Estimates, from a fitted model

# ML-estimated unit-cell parameter c [nm]; ML-estimated fusion temperature [K]; ML-estimated Debye temperature [K]
Be₀.₈₉Cu₀.₁₁O [P6₃mc]: 0.764, 1985, 994
Mn₅Si₀.₆₁P₀.₃₉B₂ [I4/mcm]: 1.065, 1667, 588
In₂NiSe₄ [P3̄m1]: 1.711, 1173, 181
DyFe₀.₆Cr₁.₄Ge₂ [I4/mmm]: 0.936, 1532, 319
Cs₃H₅Cu [P4/mbm]: 0.758, 638, 164
Ti₅.₀₂₄Si₂.₅₂₈Al₀.₃₈₀₈Ru₀.₀₆₇₂ [P6₃/mcm]: 0.545, 2201, 552
LiSb0.98As0.02F6 [R-3]: 1.540, 723, 281
SmIn₃Ni₄.₉₄Pt₀.₀₆ [P6₃/m]: 0.610, 1408, 280
Cr₁.₅₉Ga₀.₄₁O₃ [R3̄c]: 1.402, 2268, 664
NiBF₅ [P4/n]: 0.744, 819, 415
TiReGe [P6̄2m]: 0.3353, 2107, 390
Ce₂GeSiIr₂ [I4₁md]: 0.811, 1783, 226
Cr2.12PPt3.88 [P4/mmm]: 0.629, 1560, 286
Sr(CuP)2 [I4/mmm]: 1.094, 1388, 338
Cs0.97K0.03NdTe2 [R-3m]: 2.869, 1543, 162
Tb₀.₉Dy₀.₁Si₂Ir₂ [I4/mmm]: 1.053, 2380, 341
Cs₄Ni₂₁S₂₅ [R3̄c]: 1.330, 1321, 239
NiSe0.89S0.11 [P4/nmm]: 0.582, 1244, 293
Al₀.₇₈B₀.₂₂N [P6₃mc]: 0.674, 2137, 974
Sr3PdZnS6 [R-3c]: 0.988, 1379, 291
NdMnO₃F [P6̄2c]: 0.748, 1696, 435
Ce₀.₆₅La₀.₃₅Ga₂ [P6/mmm]: 0.575, 1706, 293
Cu₆Hg₃Si₄Se₁₂ [R3]: 1.234, 1058, 222
CaCu₄Al₈ [I4/mmm]: 0.788, 1242, 488